At the ML-r²SCAN+SOC level, La$_6$N$_3$S$_4$Cl (Pnma, no. 62) shows a CB spin-splitting coefficient α of 0.0000 eV Å.
At the ML-r²SCAN+SOC level, BaAl2Ge2O8 (P-3) shows a CB spin-splitting coefficient α of 0.0000 eV Å.
According to ML-r²SCAN+SOC, LiPaS$_3$ (C2/m, no. 12) has a CB spin-splitting coefficient α of 0.0000 eV Å.
At the ML-r²SCAN+SOC level, AcAgSSe (R-3m, no. 166) shows a CB spin-splitting coefficient α of 0.0000 eV Å.
At the ML-r²SCAN+SOC level, Tl$_2$CrF$_5$ (Cmcm, no. 63) shows a CB spin-splitting coefficient α of 0.0000 eV Å.
According to ML-r²SCAN+SOC, ordered CsSi$_{0.5}$Sn$_{0.5}$BiSe$_2$S$_2$ (P2$_1$/c, no. 14) has a CB spin-splitting coefficient α of 0.0000 eV Å.
According to ML-r²SCAN+SOC, SbBrCl (P1) has a CB spin-splitting coefficient α of 0.4275 eV Å.
At the ML-r²SCAN+SOC level, Bi$_2$PdO$_4$ (Pbca, no. 61) shows a CB spin-splitting coefficient α of 0.0000 eV Å.
At the ML-r²SCAN+SOC level, CsCuZnS2 (Pnna) shows a CB spin-splitting coefficient α of 0.0000 eV Å.
According to ML-r²SCAN+SOC, francium oxide (R-3m, no. 166) has a CB spin-splitting coefficient α of 0.0000 eV Å.
According to ML-r²SCAN+SOC, CsKSe (Pnma) has a CB spin-splitting coefficient α of 0.0000 eV Å.
According to ML-r²SCAN+SOC, Rb$_9$BaSr$_2$Sn$_6$Cl$_{27}$ (R3m, no. 160) has a CB spin-splitting coefficient α of 0.2224 eV Å.
At the ML-r²SCAN+SOC level, C11H14ClNTe3Si (P-1) shows a CB spin-splitting coefficient α of 0.0000 eV Å.
At the ML-r²SCAN+SOC level, Ba$_3$Na$_2$Al$_2$Ge$_2$Se$_{11}$ (C2/c, no. 15) shows a CB spin-splitting coefficient α of 0.0000 eV Å.
According to ML-r²SCAN+SOC, C$_{22}$H$_{10}$Ge$_2$F$_4$ (P1, no. 1) has a CB spin-splitting coefficient α of 0.0671 eV Å.
At the ML-r²SCAN+SOC level, Ba$_2$CaWN$_4$ (Pmmn, no. 59) shows a CB spin-splitting coefficient α of 0.0000 eV Å.
At the ML-r²SCAN+SOC level, (BrO$_2$)BF$_4$ (P2$_1$/c, no. 14) shows a CB spin-splitting coefficient α of 0.0000 eV Å.
At the ML-r²SCAN+SOC level, RbScF$_4$ (I-4, no. 82) shows a CB spin-splitting coefficient α of 0.0690 eV Å.
At the ML-r²SCAN+SOC level, Sr2ZrTcAg4Br16 (P-1) shows a CB spin-splitting coefficient α of 0.0000 eV Å.
According to ML-r²SCAN+SOC, ordered RbNa$_{0.5}$K$_{0.5}$O (Ibam, no. 72) has a CB spin-splitting coefficient α of 0.0000 eV Å.
According to ML-r²SCAN+SOC, NaLiMgZnPN (Ibam) has a CB spin-splitting coefficient α of 0.0000 eV Å.
At the ML-r²SCAN+SOC level, Ca4Mg3Zn2W3O18 (P212121) shows a CB spin-splitting coefficient α of 0.1242 eV Å.
At the ML-r²SCAN+SOC level, Tl$_2$PbGeCl$_6$ (Fm-3m, no. 225) shows a CB spin-splitting coefficient α of 0.0000 eV Å.
According to ML-r²SCAN+SOC, CsTi$_2$Br$_5$ (Immm, no. 71) has a CB spin-splitting coefficient α of 0.0000 eV Å.